A fitted model's guesses for known or invented materials (not first-principles results):

When monolayer MoSSe (S side down) on Al(100) is calculated with ML-r2SCAN+rVV10 with HSE06 band edges (remark: this method failed a lab check), the electron barrier is 0.39 eV.

When monolayer phosphorene on Pd(110) is calculated with ML-r2SCAN+rVV10 with HSE06 band edges (remark: this method failed a lab check), the electron barrier is 0.59 eV.

When a TaN (110) contact to 1L BiOI is calculated with ML-r2SCAN+rVV10 with HSE06 band edges (remark: this method failed a lab check), the electron barrier is -0.67 eV.

When a Ru (101̄1) contact to 1L BiOCl is calculated with ML-r2SCAN+rVV10 with HSE06 band edges (remark: this method failed a lab check), the electron barrier is -0.31 eV.